Machine-learning estimates, not calculations

We ran ML-estimated hybrid DFT (HSE06) on C on O's site next to interstitial Na in cubic Sc2O3 (space group Ia-3) and found that its binding energy (positive if they attract) (C_O(+6) + Na_i(+1) → C_O–Na_i(+7)) is -1.21 eV.
When the C_Al-Li_Al associate in α-Al2O3 is calculated with ML-estimated hybrid DFT (HSE06), the binding energy (positive if they attract) (C_Al(+1) + Li_Al(-2) → C_Al–Li_Al(-1)) is 1.63 eV.
When Ca on Hf's site next to Si on O's site in monoclinic HfO2 (space group P21/c) is calculated with ML-estimated hybrid DFT (HSE06) (remark: shallow levels aren't counted), the transition level below conduction band (-2/-3) is 1.71 eV.
We ran ML-estimated hybrid DFT (HSE06) on the As_Si-N_Ge associate in zinc-blende SiGe (space group F-43m) (an ordered alloy) and found that its binding energy (positive if they attract) (Fermi level at the conduction band's bottom) is 1.26 eV.
When diffusion of interstitial P in Ge (space group Fd-3m) (diamond-cubic, +1 charge state) is calculated with ML-predicted DFT (r2SCAN), the migration barrier is 0.44 eV.
We ran ML-predicted hybrid DFT (HSE06) on the Mn_Ga-Sb_Ga associate in wurtzite GaN (remark: shallow levels aren't counted) and found that its transition level above valence band (+2/+1) is 0.82 eV.
When the Na_Si-Sn_Si associate in α-quartz SiO2 (space group P3221) is calculated with estimated hybrid DFT (HSE06), the binding energy (positive if they attract) (Fermi level at mid-gap) is 0.45 eV.
We ran ML-hybrid DFT (HSE06) on diffusion of interstitial Ca in C1 Si1 (space group P63mc) (4H, +2 charge state) and found that its migration barrier is 2.45 eV.
We ran ML-predicted hybrid DFT (HSE06) on a Sn-on-Zn substitution neighboring a vanadium interstitial defect in wurtzite ZnO (space group P63mc) and found that its binding energy (positive if they attract) (Sn_Zn(+1) + vanadium_i(+1) + e⁻ → Sn_Zn–vanadium_i(+1)) is 0.51 eV.
We ran surrogate DFT (r2SCAN) on diffusion of interstitial Mg in O2 Zr1 (space group P42/nmc) (tetragonal, +2 charge state) and found that its migration barrier is 1.52 eV.
When the Li_i-Li_i associate in monoclinic Ga2O3 is calculated with ML-predicted hybrid DFT (HSE06), the binding energy (positive if they attract) (Fermi level at the conduction band's bottom) is -0.19 eV.
When diffusion of interstitial Ga in Si (space group Fd-3m) (diamond-cubic, neutral) is calculated with surrogate DFT (r2SCAN), the migration barrier is 1.12 eV.
When the Sn_Ga-N_i associate in CuAu-I ordered InGaAs2 (an ordered alloy) is calculated with ML-estimated hybrid DFT (HSE06), the binding energy (positive if they attract) (Sn_Ga(+1) + N_i(0) → Sn_Ga–N_i(+1)) is 0.06 eV.
When the Ca_In-Sn_In associate in bixbyite In2O3 (space group Ia-3) is calculated with estimated hybrid DFT (HSE06), the binding energy (positive if they attract) (Ca_In(0) + Sn_In(+1) → Ca_In–Sn_In(+1)) is 0.22 eV.
We ran ML-estimated hybrid DFT (HSE06) on the Be_Si-W_Hf associate in hafnon (HfSiO4) (remark: shallow levels aren't counted) and found that its transition level above valence band (+1/0) is 0.81 eV.
We ran ML-predicted DFT (r2SCAN) on diffusion of interstitial Mn in O2 Ti1 (space group P42/mnm) (rutile, +2 charge state) and found that its migration barrier is 1.08 eV.